Rough figures, taken from calculations and perturbed at random

monoclinic hafnium(IV) oxide, Si_Hf-Ta_Hf
functional: approximate HSE06
(0/-1) thermodynamic transition level above the valence band edge: 4.88 eV